Estimates for ideal, clean interfaces

ML-predicted r2SCAN+rVV10 predicts that Fm-3m LaS(100) on P63/mmc MnTe(10-10) (remark: this method failed a lab check: work of separation) has a work of separation of 0.8 J m⁻². ML-predicted r2SCAN+rVV10 gives rhombohedral La₄Ti₃O₁₂(10-14) grown on orthorhombic CdP₂(100) a work of separation of 1.02 J m⁻². ML-predicted r2SCAN+rVV10 gives cubic PaN(100) grown on orthorhombic ScAlN₂(010) [wurtzite (10-10)] (remark: this method failed a lab check: work of separation) a work of separation of 1.65 J m⁻². ML-predicted r2SCAN+rVV10 gives cubic Fe(110) grown on tetragonal TaNi₂(001) a work of separation of 4.39 J m⁻². ML-predicted r2SCAN+rVV10 predicts that Fm-3m Cu(111) on Fm-3m Co2FeAl(111) has a work of separation of 3.52 J m⁻². ML-predicted r2SCAN+rVV10 gives hexagonal YbSi₂(11-20) grown on cubic ZrC(100) a work of separation of 1.66 J m⁻². ML-predicted r2SCAN+rVV10 gives Pa-3 PdSb2(110) on I-42d AgAlTe2(101) (remark: this method failed a lab check: work of separation) a work of separation of 0.81 J m⁻². ML-predicted r2SCAN+rVV10 predicts that P6/mmm AlB2(10-11) on P63/mmc AlTi4N3(0001) has a work of separation of 4.76 J m⁻². ML-predicted r2SCAN+rVV10 gives hexagonal Ti(0001) grown on tetragonal Gd₂BiO₂(103) a work of separation of 3.08 J m⁻². ML-predicted r2SCAN+rVV10 gives R-3c Fe2O3(10-11) on P63mc ZnO(10-10) a work of separation of 1.43 J m⁻². ML-predicted r2SCAN+rVV10 predicts that TiAl(101) deposited on Ta₂O₅(110) (B-type pentoxide type) (remark: this method failed a lab check: a work of adhesion's change between two substrates) has a work of separation of 1.65 J m⁻². ML-predicted r2SCAN+rVV10 gives tetragonal NbAs(103) grown on tetragonal VNi₃(001) a work of separation of 3.63 J m⁻².